Surrogate-model predictions

Crystal & Space group & System & Method & Remark & Result \\
\hline
ordered Hf0.5Zr0.5O2 & Pc & K–Sc complex (KZr–ScHf), long-range-ordered alloy & ML-estimated HSE06 hybrid DFT & shallow levels aren't counted & ε(2−/4−) − Ev 2.04 eV \\
sinoite (Si2N2O) & - & Al–Se complex (AlSi–SeN) & ML-HSE06 hybrid DFT & shallow levels aren't counted & ε(+/0) − Ev 0.24 eV \\
zinc-blende GaAs & F-43m & C–Y complex (CGa–YGa) & ML-predicted HSE06 hybrid DFT & shallow levels aren't counted & ε(+/0) − Ev 1.22 eV \\
2H-AlN & - & C–N complex (C_i–N_i) & ML-estimated HSE06 hybrid DFT & shallow levels aren't counted & ε(+/0) − Ev 3.18 eV \\
B1 MgO & - & Al–N complex (Al_Mg–N_i) & surrogate HSE06 hybrid DFT & shallow levels aren't counted & ε(3+/2+) − Ev 0.68 eV \\
cubic Sc2O3 & Ia-3 & defect pair of a substitutional Re impurity at the Sc site and an interstitial vanadium atom & ML-predicted HSE06 hybrid DFT & shallow levels aren't counted & ε(6+/5+) − Ev 0.84 eV \\
2H-MoS2 & - & Te–vacancy complex (TeS–VMo) & estimated HSE06 hybrid DFT & shallow levels aren't counted & ε(0/−) − Ev 0.36 eV \\
wurtzite GaN & P63mc & Cl–Li complex (Cl_N–Li_i) & ML-predicted HSE06 hybrid DFT & shallow levels aren't counted & ε(3+/+) − Ev 2.51 eV \\
polar orthorhombic HfO2 & Pca21 & Mn–Hf complex (Mn_Hf–Hf_i) & ML-estimated HSE06 hybrid DFT & shallow levels aren't counted & ε(4+/3+) − Ev 0.97 eV \\
4H-SiC & P63mc & Te–Na complex (Te_Si–Na_i) & ML-predicted HSE06 hybrid DFT & shallow levels aren't counted & ε(+/0) − Ev 3.07 eV \\
C-type Y2O3 & - & F–Mo complex (FO–MoY) & estimated HSE06 hybrid DFT & shallow levels aren't counted & ε(+/0) − Ev 4.6 eV \\
beta-Ga2O3 & - & Br–Cu complex (BrO–CuGa) & surrogate HSE06 hybrid DFT & shallow levels aren't counted & ε(+/0) − Ev 1.34 eV \\
diamond-cubic Ge & Fd-3m & Cl on Ge's site next to interstitial H & ML-predicted HSE06 hybrid DFT & shallow levels aren't counted & ε(+/0) − Ev 0.45 eV \\
wurtzite ZnO & - & Ag–As complex (AgZn–AsO) & estimated HSE06 hybrid DFT & shallow levels aren't counted & ε(2+/0) − Ev 1.05 eV \\
diamond cubic Si & Fd-3m & Pt on Si's site next to interstitial Cu & ML-estimated HSE06 hybrid DFT & shallow levels aren't counted & ε(0/−) − Ev 0.84 eV \\
α-Al2O3 & R-3c & As–C complex (AsO–CAl) & ML-estimated HSE06 hybrid DFT & shallow levels aren't counted & ε(2−/3−) − Ev 6.74 eV \\
ceria (CeO2) & - & B–F complex (BCe–FO) & ML-HSE06 hybrid DFT & shallow levels aren't counted & ε(2+/+) − Ev 0.83 eV \\
wurtzite BeO & P63mc & Cu–La complex (CuBe–LaBe) & ML-HSE06 hybrid DFT & shallow levels aren't counted & ε(+/0) − Ev 3.47 eV \\
alpha-quartz SiO2 & - & N–Sb complex (NO–SbSi) & ML-predicted HSE06 hybrid DFT & shallow levels aren't counted & ε(0/2−) − Ev 6.3 eV \\
α-quartz GeO2 & - & Br–Cd complex (BrO–CdGe) & ML-predicted HSE06 hybrid DFT & shallow levels aren't counted & ε(2+/+) − Ev 0.26 eV \\
InGaZnO4 & P2/m & As on O's site next to Hf on Zn's site, an ordered alloy & estimated HSE06 hybrid DFT & shallow levels aren't counted & ε(3+/2+) − Ev 1.21 eV \\
baddeleyite (ZrO2) & - & Cl–Te complex (ClO–TeO) & ML-predicted HSE06 hybrid DFT & shallow levels aren't counted & ε(0/−) − Ev 4.84 eV \\
anatase TiO2 & I41/amd & Lu on Ti's site next to interstitial F & ML-predicted HSE06 hybrid DFT & shallow levels aren't counted & ε(0/2−) − Ev 1.3 eV \\
zinc-blende ZnS & F-43m & vacancy–O complex (Vac_Zn–O_i) & surrogate HSE06 hybrid DFT & shallow levels aren't counted & ε(0/−) − Ev 1.2 eV \\
hexagonal La2O3 & - & Si–W complex (SiLa–WLa) & ML-predicted HSE06 hybrid DFT & shallow levels aren't counted & ε(0/2−) − Ev 4.49 eV \\
hexagonal BN & - & C–Hf complex (CB–HfB) & estimated HSE06 hybrid DFT & shallow levels aren't counted & ε(0/−) − Ev 4.56 eV \\
sphalerite ZnTe & - & In–Zr complex (InZn–ZrZn) & ML-estimated HSE06 hybrid DFT & shallow levels aren't counted & ε(3+/+) − Ev 0.96 eV \\
alpha-SnO & - & Ta–Fe complex (Ta_Sn–Fe_i) & surrogate HSE06 hybrid DFT & shallow levels aren't counted & ε(3+/2+) − Ev 0.25 eV \\
zinc-blende CdTe & F-43m & Ca on Cd's site next to interstitial O & surrogate HSE06 hybrid DFT & shallow levels aren't counted & ε(+/0) − Ev 0.02 eV \\
bixbyite In2O3 & Ia-3 & F on O's site next to interstitial Cu & estimated HSE06 hybrid DFT & shallow levels aren't counted & ε(3+/2+) − Ev 1.03 eV \\
tetragonal SrTiO3 & - & Fe–Ta complex (FeTi–TaSr) & estimated HSE06 hybrid DFT & shallow levels aren't counted & ε(5+/4+) − Ev 0.22 eV \\
cubic InP & F-43m & Ga–Ni complex (GaIn–NiIn) & ML-predicted HSE06 hybrid DFT & shallow levels aren't counted & ε(+/0) − Ev 0.06 eV \\